These calculated values have been blurred a little, so none is exact

approximate HSE06 run on LiTaO3, interstitially diffusing Co in charge state +3, rhombohedral (remark: At the highest saddle the closed shell isn't the lowest electronic state; If the spin changes on the way, to 2 unpaired electrons, the barrier in r2SCAN could be as low as 1.93 eV; If the spin changes on the way, to 2 unpaired electrons, the barrier in HSE06 could be as low as 1.76 eV; If the spin changes on the way, to 4 unpaired electrons, the barrier in r2SCAN in the smaller cell could be as low as 2.35 eV) finished: migration energy (in all three dimensions) = 2.88 eV
approximate HSE06 run on anatase TiO2, Ag in interstitial configuration [+1] finished: hopping barrier for long-range diffusion (in all three dimensions) = 0.96 eV
approximate HSE06 run on C (Fd-3m), Au_int^+1, diamond-cubic finished: activation energy for migration (in all three dimensions) = 4.29 eV
approximate r2SCAN run on HfO2 (P21/c), vacancy-mediated niobium diffusion, monoclinic, on Hf's site, paired with a vacancy of Hf, charge -3 finished: activation energy for migration (along [0 0 1]) = 3.4 eV
approximate r2SCAN run on tetragonal SrTiO3, H in interstitial configuration with charge +1 finished: diffusion barrier (in all three dimensions) = 0.19 eV
approximate r2SCAN run on GeO2 (P3121), interstitial Pt diffusion, α-quartz, charge +2 finished: migration barrier (along [0 0 1]) = 0.67 eV
approximate r2SCAN run on monoclinic ZrO2, La_Zr–V_Zr pair with charge -5 finished: migration barrier (along [0 0 1]) = 2.75 eV
approximate HSE06 run on YF3 (Pnma), diffusing Ga interstitials carrying total charge +1, orthorhombic finished: rate-limiting migration barrier (along [0 1 0]) = 0.48 eV
approximate HSE06 run on ZnTe (F-43m), interstitial Hf diffusion, zinc-blende, charge +1, unpaired electrons: 3 (remark: The search reached its limit of time before it had tried every likely hop, so a lower path is likelier than usual; If the spin changes on the way, to 1 unpaired electrons, the barrier in r2SCAN could be as low as 0.99 eV) finished: hopping barrier for long-range diffusion (in all three dimensions) = 1.81 eV
approximate r2SCAN run on AlN (P63mc), +1 state of mobile interstitial Au, wurtzite finished: migration barrier (within the (0 0 1) plane) = 0.99 eV
approximate r2SCAN run on bulk 2H-WSe2, interstitial C carrying total charge 0 finished: diffusion barrier (within the (0 0 1) plane) = 1.17 eV
approximate DFT (r2SCAN) run on CaF2 (calcium fluoride) (Fm-3m, No. 225), interstitial vanadium diffusion, fluorite-type, doubly positive, unpaired electrons: 3 (remark: r2SCAN's barrier changed by -0.35 eV from the smaller supercell to the larger, so it may not be converged in the cell's size) finished: migration barrier (in all three dimensions) = 2.16 eV